Surrogate-model predictions

With estimated r2SCAN+rVV10, we obtain for orthorhombic BaCeO₃ (010)/cubic PtAs₂ (100) a work of separation per unit area of 1.1 J m-2.

With estimated r2SCAN+rVV10, we obtain for tetragonal In (110)/tetragonal Ca₄P₂O (001) (remark: this method failed a lab check: work of separation) a work of separation per unit area of 0.8 J m-2.

Calculations on hexagonal Ti₅Si₃ (101̄0)/cubic MgS (100) with estimated r2SCAN+rVV10 (remark: this method failed a lab check: work of separation) yield a work of separation per unit area of 1.7 J m-2.

With estimated r2SCAN+rVV10, we obtain for trigonal Ag₂F (101̄0)/hexagonal Ti₂GaN (0001) a work of separation per unit area of 4.2 J m-2.

Calculations on P63/mmc MnSb(10-10) on I4/mmm KrF2(101) with estimated r2SCAN+rVV10 (remark: this method failed a lab check: work of separation) yield a work of separation per unit area of 2.5 J m-2.

With estimated r2SCAN+rVV10, we obtain for tetragonal CuAu (110)/orthorhombic Sr₂Sn (001) (remark: this method failed a lab check: work of separation) a work of separation per unit area of 1.9 J m-2.

Calculations on P42/mnm CoGa3(111) on Pm-3m Cu3Au(111) with estimated r2SCAN+rVV10 yield a work of separation per unit area of 2.4 J m-2.

With estimated r2SCAN+rVV10, we obtain for cubic HfMo₂ (111)/cubic Al (111) a work of separation per unit area of 4.2 J m-2.

With estimated r2SCAN+rVV10, we obtain for cubic Rh (100)/rhombohedral NiS (112̄0) a work of separation per unit area of 3 J m-2.

With estimated r2SCAN+rVV10, we obtain for Ibam V6Si5(011) on Fm-3m LaMg3(110) a work of separation per unit area of 2.4 J m-2.

Calculations on monoclinic TaS₃ (101̄)/orthorhombic NiB (010) with estimated r2SCAN+rVV10 yield a work of separation per unit area of 0.7 J m-2.

Calculations on Pbcn FeAl3Si2(001) on Pm-3n Nb3Te(100) with estimated r2SCAN+rVV10 yield a work of separation per unit area of 3.5 J m-2.

Calculations on Pm-3m TmMg(100) on I4/mcm Nb5Si3(110) with estimated r2SCAN+rVV10 yield a work of separation per unit area of 3.2 J m-2.

Calculations on cubic CsPbF₃ (110)/tetragonal BaTiO₃ (100) with estimated r2SCAN+rVV10 yield a work of separation per unit area of 1.4 J m-2.

With estimated r2SCAN+rVV10, we obtain for tetragonal Pt₃Ge (101)/cubic Mo₃Al₂C (100) a work of separation per unit area of 4.1 J m-2.

With estimated r2SCAN+rVV10, we obtain for orthorhombic Ni₂Si (100)/tetragonal BaO₂ (110) (remark: this method failed a lab check: work of separation) a work of separation per unit area of 1.2 J m-2.